# A fitted model's guesses for real and hypothetical materials (not calculations)

With ML-r²SCAN, we obtain for AgAl10MnTi24Mg2 (P-6m2) a bulk modulus K of 107 GPa.
Calculations on V on Ag's site in Ag2CuVTe4 (P-42m) with ML-HSE (remark: further charges may be stable) yield a (+/0) thermodynamic transition level above the valence band edge of 0.35 eV.
With ML-r²SCAN+rVV10 with HSE06 band edges, we obtain for the FeNi3(100) (Pm-3m)/calcium oxide (100) (Fm-3m) interface (remark: this method failed a lab check) an electron Schottky barrier of 1.98 eV.
Calculations on In5Pd4Ce2 (101) (P21/m) with ML-r²SCAN yield a work function φ of 3.93 eV.
With ML-r²SCAN+rVV10, we obtain for amorphous tin zinc gallium oxide (Sn0.79Zn0.14Ga0.07O1.825) (remark: a learned potential made the glass) a formation energy per atom of -1.74 eV per atom.
Calculations on Ba0.5Pb0.5Zr0.5Ge0.5O3/K0.5Na0.5NbO3 on LaGaO3(001) with an ML model of a dielectric-dependent hybrid+SOC (remark: this method failed a lab check) yield a valence band offset E_v(Ba0.5Pb0.5Zr0.5Ge0.5O3) − E_v(K0.5Na0.5NbO3) of 0.70 eV.
Calculations on Ga4Pt3MnY2 (P-4m2) with ML-r²SCAN yield a predicted energy gap of 0.00 eV.
Calculations on Cu3BaO4 (001) (Cmmm) with ML-r²SCAN yield a r2SCAN-calculated adsorption energy E_ads for NH3 of -0.73 eV.